Estimates, from a fitted model

For each compound: ML-estimated atomic volume [Å³]; ML-estimated shear modulus [gigapascals]; ML-estimated thermal conductivity [W m⁻¹ K⁻¹]; ML-estimated formation energy [eV/at.]
LaAl3Pt2, 18.45 61 28.2 -1.02
La3CBr5, 30.6 14 1.01 -1.93
CuF, 13.38 14 2.26 -1.20
NaZnH3 [Pm-3m], 11.52 18 2.43 -0.17
RbAlPH3S3, 20.8 8 1.22 -0.72
ZrS16Cl4, 26.4 6.3 1.66 -0.43
NaCs3Be2F8 [P-3m1], 17.63 13 1.04 -3.33
HoKO4Si, 14.04 49 2.35 -3.34